Machine-learning estimates, not calculations

Compound & Space group & Case & Method & Remark & Result \\
\hline
quartz (silicon dioxide) & P3₂21, trigonal & defect pair of substitutional Mg on the Si site and a vanadium interstitial defect & ML-HSE & shallow levels aren't counted & transition level below conduction band (0/-1) 3.76 eV \\
rutile GeO2 & - & In_Ge-N_i pair & ML-predicted HSE06 & - & binding energy associated with In_Ge(-1) + N_i(+1) → In_Ge–N_i(0) 0.62 eV \\
rhombohedral LaAlO3 & - & complex of Ca in place of one La atom and K at an Al site & ML-predicted HSE06 & shallow levels aren't counted & location of ε(-2/-3) above the valence band edge 1.8 eV \\
bulk hexagonal BN & - & Cd on B's site next to Sc on B's site & surrogate HSE06 & - & fixed-charge binding energy for Cd_B(-1) + Sc_B(0) → Cd_B–Sc_B(-1) 0.25 eV \\